A fitted model's guesses for possibly hypothetical materials (not first-principles results):

We ran ML-r²SCAN+rVV10 on the (213) surface of SrNdInO4 [I4mm] and found that its surface energy σ is 1.30 J m⁻².
We ran ML-r²SCAN+rVV10 on the (110) surface of Cs3La2Br6Cl3 [P-1] and found that its surface energy σ is 0.20 J m⁻².
We ran ML-PBEsol on the (001) face of Cu4Os2Ba2P5 [I4/mmm, tetragonal] and found that its surface energy σ is 0.73 J m⁻².
When the (0001) face of Mn3Sr9O2 [P-3m1, trigonal] is calculated with ML-r²SCAN, the surface energy σ is 0.46 J m⁻².